ML-r²SCAN predicts that the interchange of one In atom and one Rh atom in orthorhombic Ba3Y2In26Rh (space group Pmmm) (charge: 0) has an energy cost of swapping two nearby atoms of 1.27 eV.

ML-r²SCAN gives O and Ga on each other's sites in GaO (space group Pbca) (charge: 0) an energy cost of swapping two nearby atoms of 8.59 eV.

ML-r²SCAN gives the interchange of one Nb atom and one Ru atom in tetragonal RuNbO4 (space group I4_1md) (charge: 0) an energy cost of swapping two nearby atoms of -0.16 eV.

ML-r²SCAN gives the interchange of one C atom and one Si atom in monoclinic SiB5C (space group Cm) (charge: 0) an energy cost of swapping two nearby atoms of 3.56 eV.

ML-r²SCAN gives O and V on each other's sites in CdV4O11 (space group Cmcm) (charge: 0) an energy cost of swapping two nearby atoms of 4.93 eV.

ML-r²SCAN predicts that the interchange of one Ge atom and one Si atom in orthorhombic Ru2GeSi (space group Pmn2_1) (charge: 0) has an energy cost of swapping two nearby atoms of -0.02 eV.

ML-r²SCAN predicts that the interchange of one Mn atom and one Ru atom in tetragonal Hf3Ta3Mn3Si14Ru9 (space group P4mm) (charge: 0) has an energy cost of swapping two nearby atoms of -0.17 eV.

ML-r²SCAN gives Mn and Ta on each other's sites in Zr6Ta12Mn6C5 (space group P-6m2) (charge: 0) an energy cost of swapping two nearby atoms of 0.37 eV.

ML-r²SCAN gives Ti and Zr on each other's sites in ZrTiN2 (space group P4/mmm) (charge: 0) an energy cost of swapping two nearby atoms of -0.38 eV.

ML-r²SCAN gives the interchange of one Ni atom and one Sr atom in orthorhombic NiSrTa2O7 (space group Immm) (charge: 0) an energy cost of swapping two nearby atoms of 3.06 eV.

ML-r²SCAN predicts that the interchange of one Mg atom and one S atom in orthorhombic Mg2OS (space group Pmmn) (charge: 0) has an energy cost of swapping two nearby atoms of 9.00 eV.

ML-r²SCAN predicts that the interchange of one Se atom and one Ni atom in orthorhombic NiPSe (space group Pmn2_1) (charge: 0) has an energy cost of swapping two nearby atoms of 2.99 eV.

ML-r²SCAN predicts that the interchange of one Re atom and one Pd atom in tetragonal RePdSb (space group P4/nmm) (charge: 0) has an energy cost of swapping two nearby atoms of 1.79 eV.

ML-r²SCAN gives the interchange of one Ta atom and one Ti atom in cubic TiTa3C4 (space group Pm-3m) (charge: 0) an energy cost of swapping two nearby atoms of 0.00 eV.

ML-r²SCAN gives Ga and Ca on each other's sites in Sr6Ca9Ga10N20 (space group P21) (charge: 0) an energy cost of swapping two nearby atoms of 2.40 eV.

ML-r²SCAN predicts that Au and Pt on each other's sites in AuPt3 (space group P4/mmm) (charge: 0) has an energy cost of swapping two nearby atoms of 0.14 eV.

ML-r²SCAN gives the interchange of one Al atom and one Mg atom in cubic Mg4Al6O12Te (space group I-43m) (charge: 0) an energy cost of swapping two nearby atoms of 1.56 eV.

ML-r²SCAN predicts that the interchange of one Sr atom and one Mo atom in triclinic SrMoO4 (space group P-1) (charge: 0) has an energy cost of swapping two nearby atoms of 5.94 eV.

ML-r2SCAN+U predicts that the interchange of one Nb atom and one V atom in trigonal SrNbVO6 (space group P3) (charge: 0) has an energy cost of swapping two nearby atoms of 0.06 eV.

ML-r²SCAN predicts that the interchange of one Zn atom and one Si atom in orthorhombic KZnSiO2(BO3) (space group P2_12_12_1) (charge: 0) has an energy cost of swapping two nearby atoms of 2.66 eV.

ML-r²SCAN predicts that the interchange of one N atom and one Sc atom in triclinic Sc7O2N5 (space group P-1) (charge: 0) has an energy cost of swapping two nearby atoms of 12.08 eV.

ML-r²SCAN predicts that the interchange of one Hf atom and one Mn atom in tetragonal Mn2HfO4 (space group P4_122) (charge: 0) has an energy cost of swapping two nearby atoms of 0.42 eV.

ML-r²SCAN gives the interchange of one Zn atom and one Au atom in tetragonal NbCuAuZn (space group P4mm) (charge: 0) an energy cost of swapping two nearby atoms of 0.03 eV.

ML-r²SCAN predicts that the interchange of one Ge atom and one Si atom in monoclinic Mn2GeSi (space group P2_1/m) (charge: 0) has an energy cost of swapping two nearby atoms of 0.02 eV.